compound, space group, method, Debye characteristic temperature from the first moment of the phonon spectrum [K]
Sr3LaMnSbO8, Amm2, ML-r²SCAN+U, 538
Li3Se4, C2/m, ML-r²SCAN, 323
SrMnPdO4, #74, ML-r²SCAN+U, 619
KLaO2, #166, ML-r²SCAN, 414
SrCoS4, P-1, ML-r²SCAN+rVV10, 417
C14H16Ga14Zn, #12, ML-r²SCAN+rVV10, 1581
MoCu, Pm-3m, ML-r²SCAN, 342
BiAlO3, #54, ML-r²SCAN, 715
C12H8CdI2N4O, P21, ML-r²SCAN, 1854
LiInF4, #60, ML-r²SCAN, 557
MgSiCl6, #148, ML-r²SCAN, 424
Al9Sb7Te3, #8, ML-r²SCAN+rVV10, 365
MgBiVO5, P-1, ML-r²SCAN, 710
CaLaAgTe2Se, #63, ML-r²SCAN+rVV10, 203
PdGa2F8, #12, ML-r²SCAN+U, 563
C4Ge2Li3O4Rb, #14, ML-r²SCAN+rVV10, 890
FrLuSe2, #166, ML-r²SCAN+rVV10, 201
K3SrCu7S6, #12, ML-r²SCAN, 312
Ca6TaO8, Fm-3m, ML-r²SCAN, 580
Nb2Se, #12, ML-r²SCAN, 327
SbOH3, #19, ML-r²SCAN, 1788
Ta3MoO3, #63, ML-r²SCAN, 547
BaBi2MnS5, #140, ML-r²SCAN, 288
Hf4Sc3Tl5N3, P-3m1, ML-r²SCAN, 371
BaSr2As2, P-3m1, ML-r²SCAN+rVV10, 204
ZrCd6Hg2S10, #8, ML-r²SCAN, 324
CrPTeS3, #12, ML-r²SCAN+rVV10, 470
CuPuO3, Pnma, ML-r²SCAN+U, 565
NaLaO2, #64, ML-r²SCAN, 470
Cs2K2TeO5, #44, ML-r²SCAN, 475
Na2Cu2ZrS4, #12, ML-r²SCAN+rVV10, 349
TiFe8NiP2, #62, ML-r²SCAN, 444